Neural-network predictions for known or invented materials (not first-principles results).

β-In0.25Ga1.75O3/β-Al0.75Ga1.25O3 on β-Lu2O3(−201); an ML model of a dielectric-dependent hybrid + spin-orbit coupling (remark: this method failed a lab check); ΔE$_c$ (β-Al$_{0.75}$Ga$_{1.25}$O$_3$ relative to β-In$_{0.25}$Ga$_{1.75}$O$_3$) 0.7 eV
amorphous Hf-Al-La-Sr-O-N (cation ratio Hf:Al:La:Sr = 50:24:17:9, N/(N+O) = 0.32); ML-r²SCAN (remark: a learned potential made the glass); ε(0) 19